Neural-network predictions for materials that may not exist (not first-principles results):

We ran ML-DFT-r2SCAN on GaAu6Ba2Sb in C2/m and found that its abs. cross section per particle volume (small sphere in water, 700–1350 nm) is 5.17 μm²/μm³.

When Ni3PtAl4 in R3 is calculated with ML-DFT-r2SCAN, the abs. cross section per particle volume (small sphere in water, 700–1350 nm) is 4.96 μm²/μm³.